Surrogate-model predictions

wurtzite AlN (space group P63mc), Ge on Al's site next to Re on Al's site by surrogate HSE06 (remark: shallow levels aren't counted) => E(0/-1) − E_VBM 4.73 eV
wurtzite ZnO (space group P63mc), nearest-neighbour configuration of C at a site normally held by O and Be at a site normally held by Zn by ML-estimated HSE06 (remark: shallow levels aren't counted) => position of the +4/+2 level above the VBM 0.68 eV
beta-Ga2O3, N_O-O_i complex by estimated HSE06 (remark: shallow levels aren't counted) => +2/+1 ionization level above the VBM 1.83 eV
anatase TiO2, nearest-neighbour configuration of a single Re atom replacing Ti and substitutional W on the Ti site by ML-HSE06 (remark: shallow levels aren't counted) => +5/+4 level relative to the VBM 2.52 eV
wurtzite GaN, W at a Ga site beside Sb replacing a Ga atom by ML-HSE06 (remark: shallow levels aren't counted) => transition level for +2/+1 relative to the VBM 2.85 eV
HfSiO4 (space group I41/amd), S_O-F_i pair by ML-estimated HSE06 (remark: shallow levels aren't counted) => transition level for +2/+1 relative to the VBM 1.56 eV
α-Al2O3, I substituting for O in the first coordination shell of a single O vacancy by surrogate HSE06 (remark: shallow levels aren't counted) => energy of the +3/+2 transition above the valence band top 3.39 eV
HfZrO4 (space group Pc), complex of Be in place of one Zr atom and Ta substituting for Hf, an ordered alloy by surrogate HSE06 (remark: shallow levels aren't counted) => transition level above valence band (-1/-2) 5.05 eV
InGaZnO4 (space group P2/m), Ca on Zn's site next to Cd on Ga's site, an ordered alloy by surrogate HSE06 (remark: shallow levels aren't counted) => ε(+1/0) referenced to the valence band edge 0.18 eV
monoclinic HfO2 (space group P21/c), B on Hf's site next to Sn on Hf's site by estimated HSE06 (remark: shallow levels aren't counted) => thermodynamic charge transition level (+1/0) from the valence band 0.72 eV
cubic diamond (C), tin in place of one carbon atom paired with a Li_i interstitial by ML-estimated HSE06 (remark: shallow levels aren't counted) => ε(0/-1) referenced to the valence band edge 4.04 eV
SiGe, ordered as zinc blende (the real alloy is random), extra O atom between lattice sites next to Au occupying one Ge site by surrogate HSE06 (remark: shallow levels aren't counted) => position of the +1/0 level above the VBM 0.04 eV